# Properties predicted by machine learning for possibly hypothetical materials (not calculations)

We ran ML-r²SCAN on Ba3PdSi2 (0001) (space group #166) and found that its surface energy is 0.33 J/m².
We ran an ML model of a dielectric-dependent hybrid+SOC on the BaxPb1−xSnO3 (x = 0.5)/PbHfxTi1−xO3 (x = 0.75) heterojunction, pseudomorphic on PbSn0.75Ti0.25O3(001) (remark: this method failed a lab check) and found that its valence band discontinuity ΔE_v (positive if higher in Ba0.5Pb0.5SnO3) is -0.89 eV.